Rough figures, taken from calculations and perturbed at random

bixbyite In2O3, nearest-neighbor pair of a Zn_In substitution and C replacing an O atom by approximate HSE06 (remark: C_O–Zn_In(+5) may not be converged; C_O(+6) may not be converged) -> binding energy of the +5 complex 3.95 eV